According to ML-r2SCAN+U, Bi2 O7 Si2 (Fd-3m) has an electron effective mass of 0.9 m_e.
According to ML-r2SCAN, As4 Nb3 O20 Ta1 (P1) has an electron effective mass of 2.1 m_e.
At the ML-r2SCAN+rVV10 level, lithium strontium phosphate (P6$_{3}$) shows an electron effective mass of 0.5 m_e.
At the ML-r2SCAN level, B3 Bi1 O3 (C2/m) shows an electron effective mass of 0.6 m_e.
According to ML-r2SCAN+rVV10, N2 O1 Ti2 (Cmc2$_{1}$) has an electron effective mass of 0.8 m_e.
According to ML-r2SCAN+rVV10, TmTl3F6 (P2_1/c, #14) has an electron effective mass of 0.7 m_e.
At the ML-r2SCAN level, C1 Ni9 O11 Si2 (P1) shows an electron effective mass of 8 m_e.
According to ML-r2SCAN+rVV10, strontium lead sulfide (Sr$_{7}$PbS$_{8}$) (Fm-3m) has an electron effective mass of 0.5 m_e.